Estimated by a model fitted to DFT

| Crystal | Theory | Remark | Ideal work of separation [J m⁻²] |
|---|---|---|---|
| Pm-3m YZn(110) on I-43d Y2C3(110) | ML-predicted r²SCAN+rVV10 | - | 2.1 |
| LaPb₃(100)/SiO₂(100) [I-42d] junction | ML-predicted r²SCAN+rVV10 | this method failed a lab check: work of separation | 1.9 |
| W(110)–MgSiN₂(100) interface | ML-predicted r²SCAN+rVV10 | this method failed its lab check | 2.6 |
| I-42m NiSi3P4(100) on Fd-3m C(100) | ML-predicted r²SCAN+rVV10 | - | 2 |
| Sr(111)–quartz-structured SiO₂(0001) interface | ML-predicted r²SCAN+rVV10 | this method failed a lab check: a work of adhesion's change between two substrates | 0.4 |
| ScTe(10-10)/cubic CdS(111)A junction | ML-predicted r²SCAN+rVV10 | this method failed a lab check: work of separation | 0.7 |
| Rh(100)/LuRh₂(111) junction | ML-predicted r²SCAN+rVV10 | - | 4.7 |
| ZrSi₂(021)/Ba₂ZnBi₂(011) junction | ML-predicted r²SCAN+rVV10 | this method failed a lab check: work of separation | 1.3 |
| ScPO₄(110)/KO(111) junction | ML-predicted r²SCAN+rVV10 | - | 0.4 |
| Cu(111)–PbF₂(111) interface | ML-predicted r²SCAN+rVV10 | this method failed a lab check: a work of adhesion's change between two substrates | 0.7 |
| Mg(10-10)/ScCl₃(0001) junction | ML-predicted r²SCAN+rVV10 | this method failed a lab check: work of separation | 0.2 |
| TaS₂(0001)/Ag₂F(01-11) junction | ML-predicted r²SCAN+rVV10 | - | 0.9 |
| YH₂(111)/TmAu(111) junction | ML-predicted r²SCAN+rVV10 | - | 1.7 |
| Sc₃InN(110)/Pd₃S(001) junction | ML-predicted r²SCAN+rVV10 | - | 3.9 |
| Ni₃Sn₄(100)/Ge(111) junction | ML-predicted r²SCAN+rVV10 | this method failed a lab check: work of separation | 2.2 |
| I-4 Ni3P(110) on Pm-3m RuAl(111) | ML-predicted r²SCAN+rVV10 | - | 3.9 |